ML estimates for possibly hypothetical materials.

1. triclinic Dy3Re2O9 (dysprosium rhenium oxide) (P-1, no. 2): ML-DFT (r2SCAN) phonon contribution to the static permittivity 15
2. LiNa2C5O4 (P-1): ML-DFT (r2SCAN) phonon contribution to the static permittivity 3.1